Estimated by a model fitted to DFT

Formula; Symmetry; System; Functional; Result
wurtzite GaN; P63mc; Te-on-N substitution next to substitutional O on the N site; estimated HSE06; energy released by the reaction O_N(+1) + Te_N(+1) + 2 e⁻ → O_N–Te_N(0) -0.11 eV
zinc-blende GaSb; -; Ge occupying one Ga site and the F interstitial side by side; surrogate HSE06; pair binding energy (Ge_Ga(+1) + F_i(-1) → Ge_Ga–F_i(0)) 0.31 eV
bixbyite In2O3; Ia-3; first-neighbour pair formed by an extra Cu atom between lattice sites and substitutional Ga on the In site; estimated HSE06; binding energy associated with Ga_In(0) + Cu_i(+1) → Ga_In–Cu_i(+1) 0.39 eV
m-HfO2; -; As at an O site next to Lu replacing a Hf atom; surrogate HSE06; binding energy (positive if they attract) (As_O(+2) + Lu_Hf(-1) → As_O–Lu_Hf(+1)) 0.79 eV
low quartz (SiO2); -; complex of one N atom in place of a host O atom and the I-on-O substitution at nearest-neighbour separation; ML-estimated HSE06; equilibrium binding energy at the conduction band's bottom 0.37 eV
zinc-blende SiGe; F-43m; Y on Si's site next to interstitial F, an ordered alloy; surrogate HSE06; binding energy (positive if they attract) (Y_Si(-1) + F_i(-1) → Y_Si–F_i(-2)) 0.21 eV
hexagonal La2O3; -; As on O's site next to Ga on La's site; estimated HSE06; binding energy of the -1 complex 1.32 eV
monoclinic ZrO2; -; Nb at a Zr site next to substitutional P on the Zr sublattice; estimated HSE06; fixed-charge binding energy (q = -1) 0.19 eV